Neural-network predictions for materials that may not exist (not simulated directly).

| crystal | symmetry | case | functional | result |
|---|---|---|---|---|
| LiTlSe<sub>2</sub> | No. 33 | - | ML-r2SCAN+rVV10 | mean κ<sub>lat</sub> at 300 K with no phonon–isotope scattering (r2SCAN phonon BTE) 1.90 W m⁻¹ K⁻¹ |
| GaGePTe | R3m | temperature: 300 | ML-r2SCAN+rVV10 | mean κ<sub>lat</sub> at 300 K with no phonon–isotope scattering (r2SCAN phonon BTE) 22.0 W m⁻¹ K⁻¹ |
| B6AsP5 | C2 | - | ML-r2SCAN+rVV10 | mean κ<sub>lat</sub> at 300 K with no phonon–isotope scattering (r2SCAN phonon BTE) 244 W m⁻¹ K⁻¹ |
| Na5BO4 | I222 | at 300 K | ML-r2SCAN | lattice thermal conductivity κ<sub>pure</sub> of isotopically pure material 2.65 W m⁻¹ K⁻¹ |
| Cs<sub>2</sub>PtS<sub>2</sub> | No. 71 | at a temperature of 300 K | ML-r2SCAN+rVV10 | lattice thermal conductivity κ<sub>pure</sub> of isotopically pure material 3.4 W m⁻¹ K⁻¹ |
| Na<sub>2</sub>SO<sub>4</sub>·8H<sub>2</sub>O | No. 2 | at a temperature of 300 K | ML-r2SCAN | lattice thermal conductivity κ<sub>pure</sub> of isotopically pure material 1.52 W m⁻¹ K⁻¹ |
| RhSbO<sub>4</sub> | No. 88 | at a temperature of 300 K | ML-r2SCAN | lattice thermal conductivity κ<sub>pure</sub> of isotopically pure material 18.4 W m⁻¹ K⁻¹ |
| Zn<sub>2</sub>CdSn<sub>3</sub>HgSe<sub>7</sub> | No. 8 | at a temperature of 300 K | ML-r2SCAN+rVV10 | lattice thermal conductivity κ<sub>pure</sub> of isotopically pure material 0.75 W m⁻¹ K⁻¹ |
| BiNO<sub>3</sub> | No. 62 | temperature: 300 | ML-r2SCAN+rVV10 | mean κ<sub>lat</sub> at 300 K with no phonon–isotope scattering (r2SCAN phonon BTE) 1.39 W m⁻¹ K⁻¹ |
| Al<sub>2</sub>Pt<sub>4</sub>O<sub>11</sub> | No. 2 | temperature: 300 | ML-r2SCAN+D4 | mean κ<sub>lat</sub> at 300 K with no phonon–isotope scattering (r2SCAN phonon BTE) 33 W m⁻¹ K⁻¹ |
| Mg<sub>3</sub>Ti<sub>4</sub>MnO<sub>13</sub> | No. 5 | - | ML-r2SCAN | mean κ<sub>lat</sub> at 300 K with no phonon–isotope scattering (r2SCAN phonon BTE) 9.9 W m⁻¹ K⁻¹ |
| CsAlF<sub>4</sub> (cesium tetrafluoroaluminate) | No. 15 | - | ML-r2SCAN | mean κ<sub>lat</sub> at 300 K with no phonon–isotope scattering (r2SCAN phonon BTE) 1.88 W m⁻¹ K⁻¹ |
| Fr<sub>2</sub>MnO<sub>3</sub> | No. 62 | - | ML-r2SCAN | mean κ<sub>lat</sub> at 300 K with no phonon–isotope scattering (r2SCAN phonon BTE) 1.08 W m⁻¹ K⁻¹ |
| KSrRuUO<sub>7</sub> | No. 40 | - | ML-r2SCAN | mean κ<sub>lat</sub> at 300 K with no phonon–isotope scattering (r2SCAN phonon BTE) 2.39 W m⁻¹ K⁻¹ |
| Rb<sub>2</sub>Si<sub>2</sub>O<sub>3</sub>Se<sub>2</sub> | No. 215 | temperature: 300 | ML-r2SCAN | mean κ<sub>lat</sub> at 300 K with no phonon–isotope scattering (r2SCAN phonon BTE) 0.56 W m⁻¹ K⁻¹ |
| PbSiC2 | Pna21 | at 300 K | ML-r2SCAN | lattice thermal conductivity κ<sub>pure</sub> of isotopically pure material 31.1 W m⁻¹ K⁻¹ |
| K<sub>3</sub>Li<sub>3</sub>P<sub>2</sub> | No. 166 | - | ML-r2SCAN | mean κ<sub>lat</sub> at 300 K with no phonon–isotope scattering (r2SCAN phonon BTE) 1.46 W m⁻¹ K⁻¹ |
| Hf9Zn7PoN16 | P63mc | - | ML-r2SCAN+rVV10 | mean κ<sub>lat</sub> at 300 K with no phonon–isotope scattering (r2SCAN phonon BTE) 5.9 W m⁻¹ K⁻¹ |
| Ba2CdAs2 | Ibam | - | ML-r2SCAN | mean κ<sub>lat</sub> at 300 K with no phonon–isotope scattering (r2SCAN phonon BTE) 1.28 W m⁻¹ K⁻¹ |
| TaVInPtO7 | P1 | temperature: 300 | ML-r2SCAN | mean κ<sub>lat</sub> at 300 K with no phonon–isotope scattering (r2SCAN phonon BTE) 6.5 W m⁻¹ K⁻¹ |
| Ag<sub>2</sub>MnSnTe<sub>4</sub> | No. 121 | at a temperature of 300 K | ML-r2SCAN | lattice thermal conductivity κ<sub>pure</sub> of isotopically pure material 1.21 W m⁻¹ K⁻¹ |
| MgCl<sub>2</sub> (magnesium chloride) | No. 137 | at a temperature of 300 K | ML-r2SCAN+rVV10 | lattice thermal conductivity κ<sub>pure</sub> of isotopically pure material 6.2 W m⁻¹ K⁻¹ |
| ZnMoF<sub>6</sub> | No. 12 | at a temperature of 300 K | ML-r2SCAN | lattice thermal conductivity κ<sub>pure</sub> of isotopically pure material 2.88 W m⁻¹ K⁻¹ |
| Sc3GaTe6 | Cmc21 | at 300 K | ML-r2SCAN | lattice thermal conductivity κ<sub>pure</sub> of isotopically pure material 1.27 W m⁻¹ K⁻¹ |
| Li<sub>4</sub>Sb<sub>2</sub>O<sub>7</sub> | No. 190 | at a temperature of 300 K | ML-r2SCAN | lattice thermal conductivity κ<sub>pure</sub> of isotopically pure material 4.4 W m⁻¹ K⁻¹ |
| ZnCr<sub>2</sub>Se<sub>4</sub> | No. 227 | at a temperature of 300 K | ML-r2SCAN | lattice thermal conductivity κ<sub>pure</sub> of isotopically pure material 14.0 W m⁻¹ K⁻¹ |
| Mg2Ge2Te3CO12 | R-3 | at 300 K | ML-r2SCAN+U | lattice thermal conductivity κ<sub>pure</sub> of isotopically pure material 5.5 W m⁻¹ K⁻¹ |
| YFeS<sub>3</sub> | No. 33 | at a temperature of 300 K | ML-r2SCAN | lattice thermal conductivity κ<sub>pure</sub> of isotopically pure material 1.99 W m⁻¹ K⁻¹ |
| Ag2FeYO4 | P-3m1 | at 300 K | ML-r2SCAN+U | lattice thermal conductivity κ<sub>pure</sub> of isotopically pure material 11.0 W m⁻¹ K⁻¹ |
| Ca3Al2O6 | P1 | at 300 K | ML-r2SCAN | lattice thermal conductivity κ<sub>pure</sub> of isotopically pure material 2.36 W m⁻¹ K⁻¹ |
| KY<sub>2</sub>CuS<sub>4</sub> | No. 63 | at a temperature of 300 K | ML-r2SCAN | lattice thermal conductivity κ<sub>pure</sub> of isotopically pure material 3.16 W m⁻¹ K⁻¹ |
| SrIn<sub>2</sub>Se<sub>4</sub> | No. 66 | - | ML-r2SCAN | mean κ<sub>lat</sub> at 300 K with no phonon–isotope scattering (r2SCAN phonon BTE) 1.69 W m⁻¹ K⁻¹ |